Machine-learning estimates, not calculations

## rhombohedral LaAlO3 [R-3c], nearest-neighbor pair of the aluminum vacancy and substitutional phosphorus on the aluminum sublattice
ML-estimated HSE06 results
remark: shallow levels aren't counted
ε(+2/-1) above the valence band maximum: 0.86 eV

## diamond cubic Si [Fd-3m], Se-on-Si substitution next to an extra Na atom between lattice sites
estimated HSE06 results
remark: shallow levels aren't counted
ε(+1/0) − E_V: 1.06 eV

## monoclinic ZrO2, complex of the C-on-Zr substitution and substitutional Ta on the Zr site at nearest-neighbour separation
estimated HSE06 results
remark: shallow levels aren't counted
ε(+2/+1) − E_V: 0.62 eV

## θ-Al2O3, C_Al-I_O pair
estimated HSE06 results
remark: shallow levels aren't counted
transition level above valence band (0/-1): 5.2 eV